Estimated by a model fitted to DFT

Within surrogate r2SCAN+rVV10, a PdAs2(110)/Rb2TeCl6(110) junction (remark: this method failed a lab check: work of separation) is found to have a work of separation of 0.3 J/m².
Within surrogate r2SCAN+rVV10, a LaRh2(111)/CoSn2(100) junction is found to have a work of separation of 2.81 J/m².
Within surrogate r2SCAN+rVV10, La(111) on a TiB(210) substrate (remark: this method has passed no lab check, and failed one on pairs that react) is found to have a work of separation of 2.75 J/m².
Within surrogate r2SCAN+rVV10, a HfN(100)/SiC2N4(100) junction (remark: this method failed a lab check: work of separation) is found to have a work of separation of 2.39 J/m².
a Bi(01-12)/MoC(11-20) junction was studied in surrogate r2SCAN+rVV10, where its work of separation equals 1.98 J/m².
Within surrogate r2SCAN+rVV10, a CaAg(111)/TiAlN2(001) [rock salt (100)] junction is found to have a work of separation of 1.19 J/m².
Within surrogate r2SCAN+rVV10, a Bi(0001)/HfRu(110) junction is found to have a work of separation of 1.83 J/m².
P63/mmc V2AlC(0001) on Pmc21 AlInN2(010) [wurtzite (10-10)] was studied in surrogate r2SCAN+rVV10 (remark: this method failed a lab check: work of separation), where its work of separation equals 3.3 J/m².
Within surrogate r2SCAN+rVV10, a Li2ZrF6(10-10)/Mg4Ta2O9(0001) junction is found to have a work of separation of 0.87 J/m².
Within surrogate r2SCAN+rVV10, P4/nmm TaMoN(001) on Pnma Cr3C2(001) is found to have a work of separation of 2.78 J/m².
a MoP(10-11)/Pa(110) junction was studied in surrogate r2SCAN+rVV10, where its work of separation equals 4.14 J/m².
a ZrTe2(0001)/Li2CeP2(0001) junction was studied in surrogate r2SCAN+rVV10 (remark: this method failed a lab check: work of separation), where its work of separation equals 0.46 J/m².
a ScPd3(111)/Zn2PN3(100) junction was studied in surrogate r2SCAN+rVV10 (remark: this method failed a lab check: work of separation), where its work of separation equals 1.85 J/m².
Within surrogate r2SCAN+rVV10, a Cr3C(011)/cubic LaAlO3(110) junction (remark: this method failed a lab check: work of separation) is found to have a work of separation of 2.6 J/m².
an InTe(111)/InGaO3(0001) junction was studied in surrogate r2SCAN+rVV10 (remark: this method failed a lab check: work of separation), where its work of separation equals 1.19 J/m².
Zr(0001) on a TaSi2(10−11) substrate was studied in surrogate r2SCAN+rVV10 (remark: this method has passed no lab check, and failed one on pairs that react), where its work of separation equals 3.84 J/m².
Within surrogate r2SCAN+rVV10, P21/m Pt6Si5(001) on Fm-3m Pt(111) is found to have a work of separation of 4.59 J/m².
Within surrogate r2SCAN+rVV10, a CaCN2(11-20)/AgCl(110) junction is found to have a work of separation of 0.71 J/m².
a Mo(110)/Ti2AlC(0001) junction was studied in surrogate r2SCAN+rVV10, where its work of separation equals 4.96 J/m².
a Nb3B2(100)/Hf(10-10) junction was studied in surrogate r2SCAN+rVV10, where its work of separation equals 4.59 J/m².
Within surrogate r2SCAN+rVV10, a SrMoO4(101)/InGaN2(010) [wurtzite (10-10)] junction is found to have a work of separation of 0.88 J/m².
a ZrC(100)/NdS(100) junction was studied in surrogate r2SCAN+rVV10, where its work of separation equals 1.21 J/m².
a NbB(001)/BaSi2O5(100) junction was studied in surrogate r2SCAN+rVV10 (remark: this method failed a lab check: work of separation), where its work of separation equals 0.75 J/m².
a Zr3Te(100)/MoP(10-10) junction was studied in surrogate r2SCAN+rVV10, where its work of separation equals 3.06 J/m².